## Sb2S2Se (R-3m, rhombohedral)
ML-r²SCAN+rVV10 results
slope of Eg versus pressure: -136 meV/GPa

## Ni4Cu3V2Al4La4Ge3 (C2/m, monoclinic)
ML-DFT (r2SCAN) results
imaginary part of the interband dielectric function at 1.5 eV: 26.2